Machine-learning estimates, not calculations

- monoclinic HfO2, first-neighbour pair formed by one Cr atom in an interstitial position and the C_O substitutional defect: ML-predicted HSE06 (remark: shallow levels aren't counted) 0/-1 ionization level above the VBM 3.78 eV
- hafnon, HfSiO4, complex of substitutional Sn on the Si site and substitutional Cd on the Si site at nearest-neighbour separation: ML-predicted HSE06 (remark: shallow levels aren't counted) (+2/+1) level measured from the valence band maximum 0.1 eV
- low quartz (SiO2), cadmium on the silicon site next to a fluorine atom at an interstitial site: ML-estimated HSE06 (remark: shallow levels aren't counted) 0/-1 level relative to the VBM 1.51 eV
- 4H-SiC, Ge_Si-Ta_Si complex: estimated HSE06 (remark: shallow levels aren't counted) transition level above valence band (0/-1) 2.94 eV
- monoclinic ZrO2, substitutional Be on the Zr site adjacent to one H atom in an interstitial position: surrogate HSE06 (remark: shallow levels aren't counted) position of the +1/-1 level above the VBM 1.19 eV
- tetragonal GeO2, nearest-neighbour configuration of a single Ge interstitial and Ca at a site normally held by Ge: estimated HSE06 (remark: shallow levels aren't counted) thermodynamic charge transition level (+2/0) from the valence band 3.17 eV
- sapphire (aluminum(III) oxide), Si incorporated on the Al sublattice paired with vanadium in an interstitial position: ML-DFT-HSE06 (remark: shallow levels aren't counted) transition level above valence band (+1/0) 5.84 eV